## triclinic B32H16I2GeAs8 (P-1)
ML-r²SCAN+rVV10 shifted to the HSE06 gap results
optical birefringence at 589 nm: 0.222

## Mn4As4P4Se13O13 (P21/c)
ML-r²SCAN+U results
maximum atomic magnetic moment μ_max: 4.3 Bohr magnetons

## monoclinic CaTh(PO4)2 (calcium thorium phosphate) (C2/c)
ML-r2SCAN meta-GGA results
highest longitudinal-optic (LO) polar mode frequency: 1175 cm⁻¹

## trigonal Sr6W3O12Cl2 (P-3m1)
ML-r2SCAN meta-GGA results
hydrostatic pressure coefficient of the energy gap: -3 meV/GPa